README: all listed values are machine-learned estimates of what the stated method would give and should not be cited as calculations or measurements. Some random noise has been added.

For In(101) on Mn5Si3-type Ti5Si3(10-10) with C at a dose of 4.4e14 cm^-2 where the two meet (remark: not checked against measurements), the interfacial work of separation (both surfaces relaxed, impurity retained by the one that binds it more strongly) at the ML-estimated r2SCAN level of theory is 0.9 J/m².
For SiGe, ordered as zinc blende (the real alloy is random) containing Co at an interstitial site and the Zn-on-Ge substitution as nearest neighbours, the ML-estimated HSE06 pair binding energy (energy of the isolated neutral defects minus that of the neutral pair) is about 1.1 eV.
Within ML-estimated HSE06, the pairwise binding energy for a pair of adjacent defects in monolayer MoSe2 comprising a single Si atom replacing Se and an adsorbed Zr atom (remark: all defects neutral) comes to 1.86 eV.
Note that the ML-estimated r2SCAN relaxed work of separation (cost per unit area of detaching the film, with the impurity on the more favourable face) for rock salt-type TiC(110) covered first with F impurities at 2.8e14 cm⁻² and then with Co(0001) (remark: not checked against measurements) is 3.6 J/m².
Our ML-estimated r2SCAN estimate of the dopant segregation energy (best interface site relative to the semiconductor interior, negative if the interface is preferred) for a single Sn atom replacing Si at the buried interface of Hf-covered Si(110) (remark: an idealized interface) is about -0.60 eV.
The ML-estimated HSE06 prediction for the defect-pair binding energy of the Mo_i defect with Pt at an interstitial site as its nearest neighbour in Cu2O (Pn-3m) (remark: all defects neutral) is 2.8 eV.
For a complex of N substituting for O and the Ru interstitial at nearest-neighbour separation in SnO (P4/nmm), we find the ML-estimated HSE06 binding energy (neutral pair relative to its separate neutral parts, positive if bound) to be 0.9 eV.
With ML-estimated HSE06, the pair binding energy for the 1NN complex of a substitutional Li atom with substitutional C in Si (Fd-3m) (remark: all defects neutral) is 1.1 eV.
Within ML-estimated HSE06, the neutral-pair binding energy for the nearest-neighbour pair of Ni occupying one La site and the Ru-on-La substitution in LaAlO3 comes to -0.54 eV.
Next is the Br-on-Si substitution with a single Pt atom replacing Ge as its nearest neighbour in SiGe, ordered as zinc blende (the real alloy is random), where ML-estimated HSE06 puts the neutral-pair binding energy at 1.5 eV.
The ML-estimated r2SCAN number for the relaxed separation work of the Pt(111)/polar orthorhombic hafnia-type ZrO2(210) interface with O at an areal density of 8.6 nm^-2 (remark: not checked against measurements) is 0.4 J/m2.
Question: For Si with the Mn_i defect sitting right next to a single N atom replacing Si, what is the pair binding energy (neutral charge states, negative if unbound) in ML-estimated HSE06? Answer: 1.5 eV.
For a system consisting of the Zn2N2V cluster in silicon (remark: all defects neutral), the ML-estimated HSE06 cumulative binding energy is about 8.0 eV.
The ML-estimated HSE06 number for the binding energy (neutral pair relative to its separate neutral parts, positive if bound) of C substituting for O and Cl at a site normally held by O side by side in zircon, ZrSiO4 is about 3.9 eV.
The ML-estimated HSE06 data give the incremental interstitial binding energy for the complex formed when an extra Na atom between lattice sites joins a cluster of three As substituted next to a vacancy in germanium (remark: all defects neutral) as about 1.5 eV.
What does ML-estimated HSE06 give for the complex binding energy (sum of the two neutral formation energies minus that of the neutral pair) of one Ba atom in place of a host C atom as a nearest neighbour of Cr occupying one C site in C? 3.5 eV.
The segregation energy (negative when the best interface site is more stable than a site inside the semiconductor) obtained with ML-estimated r2SCAN for the Zr2Si (relaxed from COD 2310931)/Si(111) interface with Au at an interstitial site (remark: an idealized interface) is about -2.17 eV.
